Calculated results with some random noise added

| Crystal | Space group | Case | Method | Remark | Result |
|---|---|---|---|---|---|
| hafnia | Pca2₁, orthorhombic | Oᵢ-Oᵢ associate | approximate HSE06 | O_i–O_i(-4) may not be converged | pairing energy (positive if bound) for Fermi energy at mid-gap 0.27 eV |
| diamond cubic silicon | Fd-3m, cubic | N_Si-Va_Si associate | approximate HSE06 | - | pairing energy (positive if bound) for (N_Si–Va_Si)′ formed from N_Si× + Va_Si′ 2.17 eV |
| hexagonal boron nitride | - | B_N-Hᵢ associate | approximate HSE06 | - | (1−/0) thermodynamic transition level above the valence band edge 2.42 eV |
| 4H-SiC | P63mc | B on Si's site next to S on C's site | approximate HSE06 | - | (0/1+) thermodynamic transition level above the valence band edge 3.22 eV |
| ordered Hf₀.₅Zr₀.₅O₂ | Pc, monoclinic | Ta_Hf-Va_O associate, alloy in an ordered configuration | approximate HSE06 | some electrons of Ta_Hf–v_O(-5) may be the host's own; Ta_Hf–v_O(-5) may not be converged; some electrons of Ta_Hf(-3) may be the host's own | pairing energy (positive if bound) for (Ta_Hf–Va_O)′′′′′ formed from Ta_Hf′′′ + Va_O′′ 0.84 eV |
| alpha-Al2O3 | R-3c | F on O's site next to Hf on Al's site | approximate HSE06 | - | pairing energy (positive if bound) for (F_O–Hf_Al)′′ formed from F_O′ + Hf_Al′ 2.5 eV |
| alpha-quartz silicon dioxide | P3₂21, trigonal | Mg_Si-N_O associate | approximate HSE06 | Mg_Si–N_O can rearrange into a lower defect | (1+/2+) thermodynamic transition level above the valence band edge 2.01 eV |